Surrogate-model predictions

We ran ML-r²SCAN+rVV10 on the ScAl₃(111) [Pm-3m]/Ir₂P(111) [Fm-3m] interface and found that its work of separation is 3.7 J/m^2. We ran ML-r²SCAN+rVV10 on Pm-3m FeCo(110) on P21/c LaTaO4(001) (remark: this method failed a lab check: work of separation) and found that its work of separation is 1 J/m^2. We ran ML-r²SCAN+rVV10 on the ScSi(010) [Cmcm]/BeO(10-10) [P6₃mc] interface (remark: this method failed a lab check: work of separation) and found that its work of separation is 0.8 J/m^2. When the TaS₂(0001) [P6₃/mmc]/CuBS₂(101) [I-42d] interface is calculated with ML-r²SCAN+rVV10 (remark: this method failed a lab check: work of separation), the work of separation is 0.7 J/m^2.